Values estimated by a neural network for known or invented materials (not calculations).

Calculations on tetragonal AuMoTiHf (space group P4mm) with ML-r2SCAN yield a predicted energy gap of 0.00 eV.

With ML-r²SCAN+rVV10, we obtain for CsCl(110) on TaON(100) (remark: this method failed a lab check) a W<sub>sep</sub> of 0.49 J/m².

Calculations on triclinic Al<sub>2</sub>Mg<sub>2</sub>O<sub>5</sub> (space group P-1) with ML-r2SCAN yield a hole effective mass m<sub>h</sub>* of 3.7 m_e.

With ML-r²SCAN+rVV10 with HSE06 band edges, we obtain for the VSe<sub>2</sub>/1L-h-BN junction (remark: this method failed a lab check) an n-SBH of 3.90 eV.

With ML-r²SCAN+rVV10, we obtain for amorphous Ga49As33Ti10Sn8 oxide (remark: a learned potential made the glass) a mass density (ρ) of 4.77 g/cm^3.

Calculations on TlBaAg2Te4 (space group I4mm) with ML-r²SCAN+rVV10 yield a predicted energy gap of 0.00 eV.

Calculations on the VS<sub>2</sub>/1L-GaSe junction with ML-r²SCAN+rVV10 yield an unrelaxed work of adhesion of 0.27 J/m².

Calculations on monoclinic FeCdBaCl<sub>7</sub>(010) (space group P2/c) (from the bulk band edges) with ML-HSE06 yield an ionization energy of 8.43 eV.

Calculations on nitrogen at the oxygen position in monoclinic P<sub>8</sub>Li<sub>12</sub>I<sub>2</sub>O<sub>4</sub> (space group P2<sub>1</sub>/c) with ML-r²SCAN+rVV10 with HSE06 band edges (remark: further charges may be stable) yield a (+1/0) defect level above the top of the valence band of 0.14 eV.

Calculations on Ag(001)/ilmenite-structured MgTiO<sub>3</sub>(0001) with ML-r²SCAN+rVV10 with HSE06 band edges yield an n-SBH of 2.10 eV.

With ML-r2SCAN, we obtain for amorphous SiYTaO<sub>x</sub>N<sub>y</sub> (Si:Y:Ta = 48:38:14, O:N = 63:37) (remark: a learned potential made the glass) a predicted band gap including tail states of 2.99 eV.

Calculations on Mg3SeO6 (space group R-3) with ML-r2SCAN yield an electronic part of the relative permittivity (ε<sub>el</sub>) of 3.20.

With ML-r2SCAN, we obtain for monoclinic V<sub>2</sub>MgO<sub>6</sub> (space group P2<sub>1</sub>) an E<sub>form</sub> of -2.61 eV atom⁻¹.

Calculations on Ni<sub>3</sub>S<sub>2</sub>(10-11) on Ti<sub>3</sub>SiC<sub>2</sub>(0001) with ML-r²SCAN+rVV10 (remark: this method failed a lab check) yield a W<sub>sep</sub> of 3.78 J/m².

With ML-r2SCAN, we obtain for orthorhombic PbSO<sub>4</sub> (space group Pnma) an E<sub>form</sub> of -1.58 eV atom⁻¹.

With ML-r2SCAN, we obtain for La4Sm4Al2Pd (space group C2/m) an E<sub>form</sub> of -0.32 eV atom⁻¹.

Calculations on amorphous Ga<sub>37</sub>S<sub>63</sub> with ML-r²SCAN+rVV10 (remark: a learned potential made the glass) yield a mass density (ρ) of 3.33 g/cm^3.

With ML-r²SCAN+rVV10, we obtain for amorphous Ti59Si27Co14 oxide (remark: a learned potential made the glass) a mass density (ρ) of 3.49 g/cm^3.

Calculations on Tl(0001) on YAlO3(010) (orthorhombic perovskite structure) with ML-r²SCAN+rVV10 (remark: this method failed a lab check) yield a W<sub>sep</sub> of 1.22 J/m².

Calculations on Si<sub>0.6875</sub>Ge<sub>0.1875</sub>Sn<sub>0.125</sub>/Si<sub>1−x</sub>Ge<sub>x</sub> (x = 0.5), strained to Ge (001) with ML-HSE06 + spin-orbit coupling (remark: this method failed a lab check) yield a conduction band discontinuity ΔE<sub>c</sub> (positive if higher in the second layer) of 0.01 eV.

With ML-r2SCAN, we obtain for trigonal Zr<sub>3</sub>HfC<sub>2</sub>S<sub>2</sub> (space group P3m1) an E<sub>form</sub> of -1.54 eV atom⁻¹.

Calculations on triclinic SnHg<sub>7</sub>Mn<sub>8</sub>Te<sub>4</sub>Se<sub>12</sub>(01-1) (space group P1) with ML-r2SCAN yield a surface energy of 0.23 J/m².

Calculations on amorphous Si<sub>0.62</sub>Al<sub>0.34</sub>Sr<sub>0.04</sub>O<sub>1.79</sub> with an ML model of a learned potential yield a mass density (ρ) of 2.44 g/cm^3.

With ML-r2SCAN, we obtain for amorphous Co69Si31 oxide (remark: a learned potential made the glass) an ε<sub>s</sub> of 9.2.